Surrogate-model predictions

Task: estimate the ML-HSE06 result for the N-Na pair (NTe–NaCd) in sphalerite-type cadmium telluride.
Answer: association energy for (N_Te-Na_Cd)^{2-} formed from N_Te^{-} + Na_Cd^{-} (> 0 is attractive) 0.13 eV

Task: estimate the ML-predicted HSE06 result for the Te-Cr pair (Te_N–Cr_i) in wurtzite aluminum nitride [P63mc] (remark: shallow levels aren't counted).
Answer: (3+/2+) defect level above the top of the valence band 1.44 eV

Task: estimate the estimated HSE06 result for the Sb-F pair (Sb_Si–F_i) in low quartz (silica).
Answer: association energy for (Sb_Si-F_i)^{2-} formed from Sb_Si^{-} + F_i^{-} (> 0 is attractive) -0.18 eV

Q: What does estimated r2SCAN give for Ta interstitial migration in diamond-cubic silicon (charge state +2)?
A: The migration barrier is 2.35 eV.

Q: What does ML-HSE06 give for Ti migration by the interstitial mechanism in InGaZnO4 [P2/m] (ordered crystalline, charge +2)?
A: The migration barrier is 1.12 eV.

Task: estimate the ML-estimated r2SCAN result for Hf interstitial migration in zinc blende indium phosphide (charge state 0).
Answer: migration barrier 1.35 eV

Q: What does surrogate HSE06 give for the Hf-F pair (Hf_Ga–F_i) in monoclinic gallium oxide (remark: shallow levels aren't counted)?
A: The (+/0) defect level above the top of the valence band is 0.8 eV.

Q: What does surrogate HSE06 give for the Cd-W pair (CdSi–WHf) in zircon-type hafnium silicate (remark: shallow levels aren't counted)?
A: The (0/-) defect level above the top of the valence band is 3.78 eV.